Machine-learning estimates, not calculations

At the estimated r2SCAN+rVV10 level, M'-type GdTaO4(001) covered by cubic LaPt2(110) (remark: this method failed a lab check: work of separation) shows a work per unit area to separate the interface into two free surfaces of 1.4 J m-2. According to estimated r2SCAN+rVV10, rhombohedral Ba2NF(01-12) covered by bct In(101) (remark: this method failed a lab check: work of separation) has a work per unit area to separate the interface into two free surfaces of 0.6 J m-2. At the estimated r2SCAN+rVV10 level, the TiAl(101)/RuB2(110) interface (remark: this method has passed no lab check, and failed one on pairs that react) shows a reversible work per unit area to separate the interface into two free surfaces of 4.3 J m-2. According to estimated r2SCAN+rVV10, hexagonal SrPd5(0001) covered by cubic TaIr3(100) has a work per unit area to separate the interface into two free surfaces of 5.5 J m-2. At the estimated r2SCAN+rVV10 level, I-42d ZnSnP2(100) on Pm-3m KMgH3(100) shows a work per unit area to separate the interface into two free surfaces of 1 J m-2. According to estimated r2SCAN+rVV10, the Al(111)/OsO2(110) interface (remark: this method has passed no lab check, and failed one on pairs that react) has a reversible work per unit area to separate the interface into two free surfaces of 2.8 J m-2. According to estimated r2SCAN+rVV10, rhombohedral KSmS2(10-14) covered by MAX-phase V2GaC(10-10) (remark: this method failed a lab check: work of separation) has a work per unit area to separate the interface into two free surfaces of 0.7 J m-2. At the estimated r2SCAN+rVV10 level, orthorhombic PtF4(010) covered by hexagonal ZnO(10-10) shows a work per unit area to separate the interface into two free surfaces of 0.9 J m-2.